Sc4Al2N (I4/mmm), (631) surface plane
functional: ML-r2SCAN+rVV10
specific surface energy: 1.5 J m-2

Ga2AlN3 (Imm2), Mg on Al's site
functional: ML-DD-RSH-CAM
remark: further charges may be stable
ε(0/-) − E_v: 0.9 eV